Estimated by a model fitted to DFT

## Cu₆Sn₅(001)/cubic LaAlO₃(110) interface
ML-r2SCAN+rVV10 results
remark: this method failed a lab check: work of separation
interfacial work of separation: 0.99 J/m²

## V(110)/Mo₂N(001) interface
ML-r2SCAN+rVV10 results
interfacial work of separation: 4.97 J/m²

## V₂GaC(0001)/V₃Si(100) interface
ML-r2SCAN+rVV10 results
interfacial work of separation: 4.91 J/m²

## P4/mmm NbIr(100) on Pm-3n V3Sb(110)
ML-r2SCAN+rVV10 results
interfacial work of separation: 6.49 J/m²

## cubic CdSe(111)A/Mg₄Nb₂O₉(0001) interface
ML-r2SCAN+rVV10 results
interfacial work of separation: 0.65 J/m²

## MoC(112̄0)/AlF₃(101̄1) interface
ML-r2SCAN+rVV10 results
remark: this method failed a lab check: work of separation
interfacial work of separation: 0.95 J/m²

## V₃Ge(110)/hexagonal La(0001) interface
ML-r2SCAN+rVV10 results
interfacial work of separation: 3 J/m²

## Pnma CaZrO3(001) on P42/mnm RuIn3(101)
ML-r2SCAN+rVV10 results
interfacial work of separation: 1 J/m²

## HfB₁₂(100)/triclinic HfZrO₄(001) [baddeleyite (001)] interface
ML-r2SCAN+rVV10 results
remark: this method failed a lab check: work of separation
interfacial work of separation: 2.5 J/m²

## Mg(0001)/SrTa₂O₆(100) interface
ML-r2SCAN+rVV10 results
remark: this method failed a lab check: work of separation
interfacial work of separation: 0.78 J/m²

## BaAg₂(011)/PtSi(100) interface
ML-r2SCAN+rVV10 results
interfacial work of separation: 2.12 J/m²

## P-3m1 SiTe2(0001) on Fm-3m DyH2(111)
ML-r2SCAN+rVV10 results
interfacial work of separation: 1.58 J/m²